At the ML-DFT (r2SCAN) level, NbFe on amorphous ZrO2 with 7 O/nm² between them (remark: a learned potential made the glass; this method failed a lab check) shows an effective workfunction Φ_eff of 4.14 eV.

According to ML-DFT (r2SCAN), Lu3Ni on amorphous Al2O3 with 2 O/nm² between them (remark: a learned potential made the glass; this method failed a lab check) has an effective workfunction Φ_eff of 3.33 eV.

According to ML-DFT (r2SCAN), Pd3In on amorphous HfSiO4 with 7 O/nm² between them (remark: a learned potential made the glass; this method failed a lab check) has an effective workfunction Φ_eff of 6.06 eV.

At the ML-DFT (r2SCAN) level, Ni3Co in contact with a-HfO2 (remark: a learned potential made the glass; this method failed a lab check) shows an effective workfunction Φ_eff of 4.31 eV.

According to ML-DFT (r2SCAN), Ga3Hf in contact with a-SiO2 (remark: a learned potential made the glass; this method failed a lab check) has an effective workfunction Φ_eff of 4.31 eV.

At the ML-DFT (r2SCAN) level, WIn in contact with a-Al2O3 (remark: a learned potential made the glass; this method failed a lab check) shows an effective workfunction Φ_eff of 4.16 eV.

According to ML-DFT (r2SCAN), crystalline HfNbN2 in contact with a-ZrO2 (remark: a learned potential made the glass; this method failed a lab check) has an effective workfunction Φ_eff of 3.82 eV.

According to ML-DFT (r2SCAN), Re3Nb in contact with a-ZrO2 (remark: a learned potential made the glass; this method failed a lab check) has an effective workfunction Φ_eff of 4.07 eV.

At the ML-DFT (r2SCAN) level, Sb3In in contact with a-ZrO2 (remark: a learned potential made the glass; this method failed a lab check) shows an effective workfunction Φ_eff of 4.37 eV.

According to ML-DFT (r2SCAN), Lu3Tl in contact with a-HfO2 (remark: a learned potential made the glass; this method failed a lab check) has an effective workfunction Φ_eff of 3.30 eV.

According to ML-DFT (r2SCAN), crystalline Pt3W on amorphous ZrO2 (remark: a learned potential made the glass; this method failed a lab check) has an effective workfunction Φ_eff of 4.71 eV.

At the ML-DFT (r2SCAN) level, NbY on amorphous ZrO2 (remark: a learned potential made the glass; this method failed a lab check) shows an effective workfunction Φ_eff of 3.57 eV.

At the ML-DFT (r2SCAN) level, TaBa in contact with a-HfO2 (remark: a learned potential made the glass; this method failed a lab check) shows an effective workfunction Φ_eff of 3.26 eV.

According to ML-DFT (r2SCAN), W3Ga on amorphous HfO2 (remark: a learned potential made the glass; this method failed a lab check) has an effective workfunction Φ_eff of 3.96 eV.

According to ML-DFT (r2SCAN), crystalline Ti3YC4 on amorphous ZrO2 (remark: a learned potential made the glass; this method failed a lab check) has an effective workfunction Φ_eff of 3.60 eV.

At the ML-DFT (r2SCAN) level, MoLa in contact with a-HfO2 (remark: a learned potential made the glass; this method failed a lab check) shows an effective workfunction Φ_eff of 3.29 eV.